Estimated by a model fitted to DFT

Calculations on NdPt₂ (110) deposited on TiIr₃ (110) with ML-estimated r2SCAN+rVV10 yield an interfacial work of separation of 4.53 J m⁻². With ML-estimated r2SCAN+rVV10, we obtain for bcc W (110) deposited on BaH₂ (011) (remark: this method failed a lab check: work of separation) an interfacial work of separation of 1.9 J m⁻². Calculations on Th (111) deposited on TiS₃ (001) with ML-estimated r2SCAN+rVV10 (remark: this method failed a lab check: work of separation) yield an interfacial work of separation of 2.28 J m⁻². Calculations on TiTc (110) deposited on AgInTe₂ (110) with ML-estimated r2SCAN+rVV10 (remark: this method failed a lab check: work of separation) yield an interfacial work of separation of 1.96 J m⁻². With ML-estimated r2SCAN+rVV10, we obtain for In (101) deposited on TaC (100) an interfacial work of separation of 1.17 J m⁻². Calculations on Pm-3m Ti3AlN(100) on Pnnm RuP2(101) with ML-estimated r2SCAN+rVV10 (remark: this method failed a lab check: work of separation) yield an interfacial work of separation of 3.74 J m⁻². With ML-estimated r2SCAN+rVV10, we obtain for Ti₃Al (0001) deposited on SiO₂ (001) (P4₁2₁2) (remark: this method failed a lab check: work of separation) an interfacial work of separation of 2.73 J m⁻². With ML-estimated r2SCAN+rVV10, we obtain for ZrSi (111) covered by Cu (111) (remark: this method has passed no lab check, and failed one on pairs that react) an interfacial work of separation of 2.83 J m⁻².